Predictions of a model fitted to DFT for possibly hypothetical materials:

According to ML-HSE06+SOC, GaAs₀.₃₁₂₅Sb₀.₆₈₇₅/InAs₀.₈₇₅Sb₀.₁₂₅, strained to GaAs (001) (remark: this method failed a lab check) has a valence-band edge of GaAs₀.₃₁₂₅Sb₀.₆₈₇₅ above that of InAs₀.₈₇₅Sb₀.₁₂₅ of 0.3 eV. At the ML-r2SCAN+rVV10 with HSE06 band edges level, P2/c Lu2WO6(101) on P63/mmc MoTe2(0001), fit 2 shows a valence-band edge of Lu₂WO₆ above that of MoTe₂ of -2.8 eV. According to ML-r²SCAN, a neutral vacancy on the Ta sublattice (V(Ta)) in Ta₂LaZn₄Si₄ (Immm) (under tantalum-rich conditions) has a defect formation energy of 1.8 eV. At the ML-r2SCAN+rVV10 level, the ditungsten boride (101) (CuAl2 structure)–magnesium(0001) interface (remark: this method failed a lab check) shows a work of interfacial separation per unit area of 2.9 J/m². At the ML-r2SCAN+rVV10 level, a SrCu₂O₂(101) [I4₁/amd]/CaZnF₄(101) [I4₁/a] junction (remark: this method failed a lab check) shows an interface separation energy of 1.5 J/m². According to ML-HSE, amorphous Al51Sb46La3 oxynitride with 37% N (remark: a learned potential made the glass) has a predicted band gap including tail states of 3.0 eV. According to ML-r2SCAN+U+rVV10 and HSE06, nickel chloride (R3̄m) has a high-frequency dielectric constant ε_∞ of 3.6. According to ML-r2SCAN+rVV10, melt-quenched amorphous Te₆₄In₃₆ (remark: a learned potential made the glass) has a per-atom formation energy of -0.3 eV atom⁻¹.